Estimates, from a fitted model

Columns: ML-estimated heat of formation [eV per atom]; ML-estimated bulk modulus [GPa]; ML-estimated Debye temperature θ_D [kelvin]; ML-estimated hardness [GPa]; ML-estimated atomic volume Ω [Å³ per atom]
Bi2K3Br9: -1.29, 14, 130, 0.457, 35.9
CeCu2.024Si2Ni0.176: -0.59, 110, 380, 6.6, 16.35
Li2H2CrO5: -1.71, 28, 390, 2.11, 11.15
SnN (R-3m): 0.06, 90, 340, 7.9, 15.12
Na2PtF6: -2.27, 34, 270, 1.94, 12.99
Tl3Dy (Pm-3m): -0.33, 53, 140, 0.88, 25.5
Ho8Rb3Sb6As9: -1.01, 49, 210, 3.46, 27.4
SeCl2: -0.34, 10, 140, 0.66, 28.8
BSbO4: -2.02, 80, 500, 8.8, 11.00
SrIn3F11: -3.04, 66, 310, 2.45, 13.05
LaAl0.27Ni4.73: -0.29, 140, 370, 5.4, 14.47
MnCeS3: -1.72, 74, 310, 2.96, 20.7
Sr1.31Pd0.69: -0.44, 29, 170, 1.26, 34.0
HfAl0.8Ga0.2Pd2 (Fm-3m): -0.85, 160, 180, 4.84, 16.06
AuAl: -0.41, 120, 250, 3.26, 16.86
Y2MnSe4: -1.75, 61, 230, 2.43, 27.0
Be0.25Co2.75S4: -0.57, 110, 430, 6.0, 14.80
HoPt: -1.19, 120, 210, 3.41, 21.2
ScF2: -3.69, 90, 480, 5.3, 12.57
ClH4BiSe2O8: -0.95, 31, 250, 1.62, 13.30
Rb2NaLaO6: -1.84, 44, 280, 2.93, 17.21
Ca2PHO5: -2.91, 77, 500, 4.70, 11.75
Ru0.91Co0.09O2: -1.11, 270, 550, 17.0, 10.34
PtBrI: -0.23, 19, 110, 0.99, 29.8